ML-r²SCAN predicts that Ti21PdPt3Rh18 (P-3m1) has a DOS at the Fermi level (SOC included) of 0.98 per eV per atom.

ML-r²SCAN+rVV10 gives Pd2PTe2 (P63/mmc) a DOS at the Fermi level (SOC included) of 0.529 per eV per atom.

ML-r²SCAN+rVV10 predicts that triclinic La₈IrTe₃ (#1) has a DOS at the Fermi level (SOC included) of 0.78 per eV per atom.

ML-r²SCAN+U gives hexagonal Ba₃CoIr₂O₉ (#194) a DOS at the Fermi level (SOC included) of 0.297 per eV per atom.